Learned estimates of DFT results for known or invented materials

At the ML-r2SCAN with HSE06 band edges level, a LaCu2 contact on β-Ga2O3(001) (remark: this method failed a lab check) shows an electron barrier of -0.1 eV.

At the ML-r2SCAN with HSE06 band edges level, Sr on AlN(10-10) (remark: this method failed a lab check) shows an electron barrier of 2.5 eV.

According to ML-r2SCAN with HSE06 band edges, an Y contact on 6H-SiC(000-1) (remark: this method failed a lab check) has an electron barrier of 2.0 eV.

At the ML-r2SCAN with HSE06 band edges level, a VNi3 contact on F-terminated diamond(111) (remark: this method failed a lab check) shows an electron barrier of 0.8 eV.

At the ML-r2SCAN with HSE06 band edges level, a Cu2As contact on H-terminated diamond(001) (remark: this method failed a lab check) shows an electron barrier of 4.9 eV.

According to ML-r2SCAN with HSE06 band edges, VB on CdSe(10-10) (remark: this method failed a lab check) has an electron barrier of -0.2 eV.

At the ML-r2SCAN with HSE06 band edges level, an Au2Pb contact on Si(110), with segregated Ga (remark: this method failed a lab check) shows an electron barrier of 0.7 eV.

At the ML-r2SCAN with HSE06 band edges level, a LaSn3 contact on InGaP2(110) (remark: this method failed a lab check) shows an electron barrier of 0.9 eV.

According to ML-r2SCAN with HSE06 band edges, a TiB contact on H-terminated diamond(001) (remark: this method failed a lab check) has an electron barrier of 4.9 eV.

According to ML-r2SCAN with HSE06 band edges, a TaCr2 contact on InP(001) (remark: this method failed a lab check) has an electron barrier of 0.4 eV.

According to ML-r2SCAN with HSE06 band edges, MoB on SiGe(110) (remark: this method failed a lab check) has an electron barrier of 0.6 eV.

According to ML-r2SCAN with HSE06 band edges, NbB2 on SiGe(110) (remark: this method failed a lab check) has an electron barrier of 0.6 eV.

According to ML-r2SCAN with HSE06 band edges, a V5Si3 contact on β-Ga2O3(010) (remark: this method failed a lab check) has an electron barrier of 0.4 eV.

At the ML-r2SCAN with HSE06 band edges level, a Nb contact on diamond(110) (remark: this method failed a lab check) shows an electron barrier of 4.4 eV.

At the ML-r2SCAN with HSE06 band edges level, a BaSi6 contact on N-terminated diamond(001) (remark: this method failed a lab check) shows an electron barrier of 3.1 eV.

At the ML-r2SCAN with HSE06 band edges level, a V3Sb contact on ZnO(0001) (remark: this method failed a lab check) shows an electron barrier of -0.8 eV.

At the ML-r2SCAN with HSE06 band edges level, Ni2In3 on c-BN(001) (remark: this method failed a lab check) shows an electron barrier of 3.2 eV.

At the ML-r2SCAN with HSE06 band edges level, a PdGa contact on AlGaAs2(110) (remark: this method failed a lab check) shows an electron barrier of 1.0 eV.

According to ML-r2SCAN with HSE06 band edges, a TiH2 contact on α-Ga2O3(0001) (remark: this method failed a lab check) has an electron barrier of 0.2 eV.

According to ML-r2SCAN with HSE06 band edges, WRh3 on AlN(000-1) (remark: this method failed a lab check) has an electron barrier of 2.6 eV.

At the ML-r2SCAN with HSE06 band edges level, TiIr on GaAs(110) (remark: this method failed a lab check) shows an electron barrier of 0.5 eV.

At the ML-r2SCAN with HSE06 band edges level, a TaPd2 contact on GaAs(001) (remark: this method failed a lab check) shows an electron barrier of 0.6 eV.

According to ML-r2SCAN with HSE06 band edges, a TiPt8 contact on AlGaSb2(110) (remark: this method failed a lab check) has an electron barrier of 0.5 eV.

According to ML-r2SCAN with HSE06 band edges, a VPd2 contact on ZnO(0001) (remark: this method failed a lab check) has an electron barrier of -0.7 eV.

At the ML-r2SCAN with HSE06 band edges level, MoNi4 on CdTe(001) (remark: this method failed a lab check) shows an electron barrier of 0.5 eV.

According to ML-r2SCAN with HSE06 band edges, GdSi2 on 6H-SiC(000-1) (remark: this method failed a lab check; 4f levels left out) has an electron barrier of 2.3 eV.

According to ML-r2SCAN with HSE06 band edges, ScPd3 on AlGaN2(0001) (remark: this method failed a lab check) has an electron barrier of 2.2 eV.

According to ML-r2SCAN with HSE06 band edges, a Pd2Ge contact on β-Ga2O3(-201) (remark: this method failed a lab check) has an electron barrier of 0.9 eV.

At the ML-r2SCAN with HSE06 band edges level, a PtCoO2 contact on AlGaN2(10-10) (remark: this method failed a lab check) shows an electron barrier of 2.4 eV.

At the ML-r2SCAN with HSE06 band edges level, a Mo2B contact on 6H-SiC(000-1) (remark: this method failed a lab check) shows an electron barrier of 1.2 eV.

According to ML-r2SCAN with HSE06 band edges, VSn2 on InP(001) (remark: this method failed a lab check) has an electron barrier of 0.4 eV.

At the ML-r2SCAN with HSE06 band edges level, a TiS contact on SiGe(110) (remark: this method failed a lab check) shows an electron barrier of 0.7 eV.